Values estimated by a neural network for possibly hypothetical materials (not calculations)

Cs4Ca3PbBr8Cl4 (Ibam) / ML-r2SCAN+rVV10 / hole mass 3.08 m_e
Sr₂AgSn₈ (P4/mmm, #123), vacancy-mediated Ag self-diffusion, path: the easiest / ML-r2SCAN on a learned potential's paths / migration barrier 0.88 eV
interface between Re(0001) and TiO2-terminated BaTiO₃(001) (cubic perovskite type) / ML-r2SCAN+rVV10 (remark: this method failed a lab check) / work of separation 2.09 J/m²
Ba₂CaNbO₆ (Fm-3m, #225), neutral missing Nb atom (V_Nb), Nb-rich / ML-r²SCAN / formation energy 13.77 eV
CuPd3O8 (P21/c), N on O's site / ML-HSE06 (remark: further charges may be stable) / transition level above valence band (0/-1) 1.00 eV
AlAs (aluminium arsenide) (P6₃mc, #186), aluminum–arsenic anti-site defect pair, charge: 0 / ML-r²SCAN / energy to exchange two nearby atoms 4.96 eV
C24H30Cl2N6Cd (P-1) / ML-r2SCAN+rVV10 / formation energy -0.12 eV/atom
CeTh₃O₈ (I-43m, #217) / ML-HSEsol / electronic permittivity 4.88
orthorhombic SrY₂O₄(001)/cubic C(110) heterostructure, fit 2 / ML-r2SCAN+rVV10 with HSE06 band edges / valence offset (film less substrate) -1.37 eV
B6AsP5 (P3m1) / ML-r²SCAN / electron effective mass 0.36 m_e
Ba₄LaY₃B₄O₁₆ (P1, #1) / ML-GW (G₀W₀@r2SCAN) / estimated band gap 6.97 eV
Mn₂SnPd₂F₁₆ (F-43m, #216) / ML-r2SCAN+U+rVV10 / electron effective mass 1.65 m_e
orthorhombic Bi₂TeO₅(100)/cubic Ge(110) heterostructure / ML-r2SCAN+rVV10 with HSE06 band edges / valence offset (film less substrate) -2.63 eV
Ac2La2SiNi2SnO12 (P21/c) / ML-r2SCAN+U and HSE06 / electronic permittivity 4.12
C₂H₂Cs₂N₁₀ (I-42d, #122) / ML-r2SCAN+rVV10 / bulk modulus 21.5 GPa
ML SnS/Ga(010) interface / ML-r2SCAN+rVV10 with HSE06 band edges (remark: this method failed a lab check) / electron barrier 0.89 eV